Approximate values from a learned model for real and hypothetical materials (not calculations)

Within ML-r²SCAN with HSE06 band edges, I on O's site in YAsO4 (I41/amd) (in the growth that favours it most) (remark: further charges may be stable) is found to have a formation energy with the Fermi level at midgap of 3.4 eV.
N at the S position in tetragonal BaLa2S5Zn (I4/mcm) (Δμ at the growth limit of lowest defect ΔH_f) was studied in ML-r²SCAN with HSE06 band edges (remark: further charges may be stable), where its formation energy with the Fermi level at midgap equals 2.3 eV.
I on O's site in BaSn2O3 (C2/c) (in the growth that favours it most) was studied in ML-r²SCAN with HSE06 band edges (remark: further charges may be stable), where its formation energy with the Fermi level at midgap equals 2.3 eV.
H in an interstitial position in antifluorite CMg2 was studied in an ML model of the study of a defect (r²SCAN, against HSE06's band edges) (remark: further charges may be stable), where its ΔH_f of the defect at E_F = E_VBM + E_g/2 in its most favorable growth limit equals 0.7 eV.
A missing O atom in monoclinic O15Pb5TiZr4 (Cm) (Δμ at the growth limit of lowest defect ΔH_f) was studied in ML-r²SCAN with HSE06 band edges (remark: further charges may be stable), where its formation energy with the Fermi level at midgap equals 0.9 eV.
H in an interstitial position in triclinic In4O12Sn3 (P-1) was studied in an ML model of the study of a defect (r²SCAN, against HSE06's band edges) (remark: further charges may be stable), where its ΔH_f of the defect at E_F = E_VBM + E_g/2 in its most favorable growth limit equals -0.9 eV.
Sb at the Sn position in tetragonal Li4Mg3Mn2S8Se3Sn2 (I-4) was studied in an ML model of the study of a defect (r²SCAN+rVV10, against HSE06's band edges) (remark: further charges may be stable), where its ΔH_f of the defect at E_F = E_VBM + E_g/2 in its most favorable growth limit equals 1.0 eV.
Within ML-r²SCAN with HSE06 band edges, Mg vacancy in CsMg4ZnBS5O2 (Pmma) (in the growth that favours it most) (remark: further charges may be stable) is found to have a formation energy with the Fermi level at midgap of 1.5 eV.
Interstitial H in Sr3Al2P4 (C2/c) (in the growth that favours it most) was studied in ML-r²SCAN with HSE06 band edges (remark: further charges may be stable), where its formation energy with the Fermi level at midgap equals 1.2 eV.
Cl at the O position in rhombohedral B2CaO6Si (R-3) (Δμ at the growth limit of lowest defect ΔH_f) was studied in ML-r²SCAN with HSE06 band edges (remark: further charges may be stable), where its formation energy with the Fermi level at midgap equals 2.9 eV.
H in an interstitial position in orthorhombic BaCuGdSSe2 (Cmcm) was studied in an ML model of the study of a defect (r²SCAN+rVV10, against HSE06's band edges) (remark: further charges may be stable), where its ΔH_f of the defect at E_F = E_VBM + E_g/2 in its most favorable growth limit equals 1.8 eV.
Rb on Ra's site in Ra2CdB6O12 (R-3) (in the growth that favours it most) was studied in ML-r²SCAN with HSE06 band edges (remark: further charges may be stable), where its formation energy with the Fermi level at midgap equals -0.1 eV.